Learned estimates of DFT results.

[ML-r2SCAN+rVV10] glassy Ge62Se29As9 (remark: a learned potential made the glass): formation energy E_f = 0.02 eV/atom
[ML-r2SCAN+rVV10] glassy ZrO2-Ga2O3 (molar ratio 86.4:13.6) (remark: a learned potential made the glass): formation energy E_f = -3.32 eV/atom
[ML-r2SCAN+rVV10] glassy Se72Ba28 (remark: a learned potential made the glass): formation energy E_f = -0.92 eV/atom
[ML-r²SCAN] melt-quenched amorphous Al84Co10K6 (remark: a learned potential made the glass): formation energy E_f = 0.03 eV/atom
[ML-r2SCAN+rVV10] amorphous Sb88Sn12 oxide (remark: a learned potential made the glass): formation energy E_f = -1.46 eV/atom
[ML-r2SCAN+rVV10] glassy Ga2O3-In2O3-ZnO (41 mol% In2O3 and 9.5 mol% ZnO, balance Ga2O3) (remark: a learned potential made the glass): formation energy E_f = -1.89 eV/atom
[ML-r2SCAN+rVV10] amorphous Al58Si37Ta5 oxide (remark: a learned potential made the glass): formation energy E_f = -3.07 eV/atom
[ML-r²SCAN] amorphous Co86B7Nb7 (remark: a learned potential made the glass): formation energy E_f = 0.09 eV/atom